BiGa2S4 (space group P4/nnc, #126), chlorine on the sulfur site
functional: ML-HSE06
remark: further charges may be stable
(1+/0) defect level above the top of the valence band: 2.3 eV

Ca4Ge2O7F2 (space group P2_1/c, #14), missing fluorine atom
functional: ML-r²SCAN with HSE06 band edges
remark: further charges may be stable
(1+/0) defect level above the top of the valence band: 4.6 eV

YC3N5 (space group P-1, #2), boron on the carbon site
functional: ML-r²SCAN with HSE06 band edges
remark: further charges may be stable
(1+/0) defect level above the top of the valence band: 0.5 eV

bismuth orthoarsenate (space group C2/c, #15), antisite arsenic on the oxygen sublattice
functional: ML-r²SCAN with HSE06 band edges
remark: further charges may be stable
(1+/0) defect level above the top of the valence band: 2.3 eV

Zn3BeO4 (space group Pmn2_1, #31), lithium on the beryllium site
functional: ML-DD-RSH-CAM
remark: further charges may be stable
(1+/0) defect level above the top of the valence band: 1.0 eV

orthorhombic cadmium diphosphide, germanium on the phosphorus site
functional: ML-HSE06
remark: further charges may be stable
(1+/0) defect level above the top of the valence band: 0.2 eV

LiCo2PSe4 (space group I-42m, #121), zinc on the cobalt site
functional: ML-r²SCAN with HSE06 band edges
remark: further charges may be stable
(1+/0) defect level above the top of the valence band: 0.6 eV

Sn2(SO4)3 (space group P-1, #2), chlorine on the oxygen site
functional: ML-HSE06
remark: further charges may be stable
(1+/0) defect level above the top of the valence band: 2.6 eV

zirconium(IV) fluoride (space group P2_1/c, #14), niobium on the zirconium site
functional: ML-r²SCAN with HSE06 band edges
remark: further charges may be stable
(1+/0) defect level above the top of the valence band: 5.1 eV

Ba2GeAs2 (space group P2_1/c, #14), interstitial hydrogen atom
functional: ML-DD-RSH-CAM
remark: further charges may be stable
(1+/0) defect level above the top of the valence band: 0.4 eV

Sr2Zn2O2SeS (space group P3m1, #156), aluminum on the zinc site
functional: ML-r²SCAN with HSE06 band edges
remark: further charges may be stable
(1+/0) defect level above the top of the valence band: 3.1 eV

Ca2Hf7O16 (space group R-3, #148), tantalum on the hafnium site
functional: ML-HSE06
remark: further charges may be stable
(1+/0) defect level above the top of the valence band: 4.8 eV

K2AgSb (space group Cmcm, #63), oxygen on the antimony site
functional: ML-HSE06
remark: further charges may be stable
(1+/0) defect level above the top of the valence band: 1.0 eV

ZnSe2O5 (space group Pbcn), N on O's site
functional: ML-DD-RSH-CAM
remark: further charges may be stable
(1+/0) defect level above the top of the valence band: 1.2 eV

barium trisulfide (space group P-42_1m, #113), oxygen on the sulfur site
functional: ML-HSE06
remark: further charges may be stable
(1+/0) defect level above the top of the valence band: 0.4 eV

ScWN3 (space group P2_1/m, #11), interstitial hydrogen atom
functional: ML-HSE06
remark: further charges may be stable
(1+/0) defect level above the top of the valence band: 2.4 eV

CsDy2Cl7 (space group Pnma), Dy on Cl's site
functional: ML-r²SCAN+rVV10 with HSE06 band edges
remark: further charges may be stable; 4f levels left out
(1+/0) defect level above the top of the valence band: 4.6 eV

copper(I) gallium oxide (space group R-3m, #166), nickel on the copper site
functional: ML-DD-RSH-CAM
remark: further charges may be stable
(1+/0) defect level above the top of the valence band: 1.9 eV

CsAl7O2N6 (space group I-4m2, #119), selenium on the nitrogen site
functional: ML-HSE06
remark: further charges may be stable
(1+/0) defect level above the top of the valence band: 4.4 eV

PdHfO4 (space group C2/m, #12), nitrogen on the oxygen site
functional: ML-r²SCAN+rVV10 with HSE06 band edges
remark: further charges may be stable
(1+/0) defect level above the top of the valence band: 0.5 eV

CsTmMo2O8 (space group P-3m1, #164), zirconium on the thulium site
functional: ML-HSE06
remark: further charges may be stable; 4f levels left out
(1+/0) defect level above the top of the valence band: 4.3 eV

C5H8N4O3 (space group P2_1, #4), zirconium on the hydrogen site
functional: ML-r²SCAN with HSE06 band edges
remark: further charges may be stable
(1+/0) defect level above the top of the valence band: 2.9 eV

barium diazide (space group P2_1/m, #11), sulfur on the nitrogen site
functional: ML-HSE06
remark: further charges may be stable
(1+/0) defect level above the top of the valence band: 2.2 eV

Be3MgTe4 (space group I-42m), Zn on Mg's site
functional: ML-HSE06
remark: further charges may be stable
(1+/0) defect level above the top of the valence band: 0.0 eV